Li2CaSnF8 (I-4) | ML-r2SCAN | phonon zero-point energy EZP: 57 meV/atom
LuCo(CO3)2 (R-3) | ML-r²SCAN+U | phonon zero-point energy EZP: 102 meV/atom